# Machine-learning estimates for real and hypothetical materials

| Formula | Symmetry | System | Theory | Remark | Result |
|---|---|---|---|---|---|
| Tl (0001) contact to monolayer GaS | - | - | ML-r²SCAN+rVV10 with HSE06 band edges | this method failed a lab check | n-type barrier height 0.32 eV |
| RaSn(PO4)2(11-2) | C2/m | from the bulk band edges | ML-HSE06 | - | IP 8.80 eV |
| Pd3Pb3Bi4 | R-3 | Pb and Pd on each other's sites, charge: 0 | ML-r2SCAN | - | defect formation energy E_form of a closely spaced antisite pair 1.53 eV |
| ZrC (100) contact to monolayer SnO | - | - | ML-r²SCAN+rVV10 | - | work of adhesion W_adh for rigid separation 0.57 J/m2 |
| Zr34Si31Se35 glass (at.%) | - | - | ML-r²SCAN with HSE06's shift | a learned potential made the glass; this method failed a lab check | predicted optical gap E_opt from Tauc extrapolation 2.12 eV |
| Y3Bi2P(0001) | P-3m1 | - | ML-r²SCAN+rVV10 | - | γ_surf 1.37 J/m2 |
| RbDyS2 | R-3m | V_S defect | ML-DD-RSH-CAM | further charges may be stable; 4f levels left out | E(+1/0) - E_VBM 3.45 eV |
| ZrNb2CoNiC(100) | Pmm2 | - | ML-RPBE | - | OH adsorption energy (RPBE) -1.67 eV |
| Cs3NaPt2 | P63/mmc | (10-11) surface | ML-r²SCAN+rVV10 | - | IP 2.09 eV |
| amorphous Si75Al20Sr5 oxide | - | - | ML-r²SCAN+rVV10 | a learned potential made the glass | Young's modulus 71 GPa |
| CdPuF6(100) | Fm-3m | from the bulk band edges | ML-r2SCAN | - | IP 7.88 eV |
| SiGe (001)/LaTe interface | - | - | ML-r2SCAN | - | interface energy E_int 0.50 J/m2 |
| Cs4RbK3F8(01-18) | R-3m | from the bulk band edges | ML-r2SCAN | - | IP 5.77 eV |
| PbPdF5 | C2/c | at 300 K | ML-r2SCAN | - | isotopically pure lattice thermal conductivity 1.03 W/m·K |
| junction between β-(AlxGa1−x)2O3 (x = 0.75) and β-(InxGa1−x)2O3 (x = 0.25), pseudomorphic on β-In0.5Ga1.5O3(001) | - | - | an ML model of a dielectric-dependent hybrid+SOC | this method failed a lab check | valence-band offset (β-Al1.5Ga0.5O3 minus β-In0.5Ga1.5O3) -0.27 eV |
| CdSn2GeSe4 | R3m | - | ML-HSE06 | - | predicted Eg 0.55 eV |